ML-r2SCAN+rVV10 predicts that monoclinic TiBa2Te4 (space group Cm, no. 8) has an electron density-of-states effective mass of 2.46 m0.